Read every value below as a machine-learned estimate of what the stated method would give, not as a calculation or measurement. Some random noise has been added.

Checked the estimated HSE06 binding energy of the complex (neutral pair from neutral constituents, energy released on pairing) for the Br-Zr pair (Br(Si)–Zr(Si)) in zinc-blende SiGe (F-43m, cubic, ordered alloy phase) and got about 1.58 eV.
With estimated r²SCAN, the relaxed interfacial work of separation for a layer of CuZn (110) on a substrate of TaN (001) (rock salt type) with Ti at 1/3 monolayer coverage sandwiched between them (remark: not checked against measurements) is 2.31 J m-2.
The estimated r²SCAN number for the best-site segregation energy (interface minus semiconductor interior) of the Rh2Si/Si (111) interface with Al at a site normally held by Si (remark: an idealized interface) is -1.97 eV.
Checked the estimated HSE06 pairing energy (neutral defects, positive if bound) for a pair made of the Zr interstitial and a Te vacancy in cubic CdTe and got 2.11 eV.
In the estimated r²SCAN description of an interstitial Mo atom at the interface between amorphous TaYO4 and Si (100) (remark: an idealized interface; a learned potential made the glass), the interfacial dopant segregation energy is about 0.0 eV.
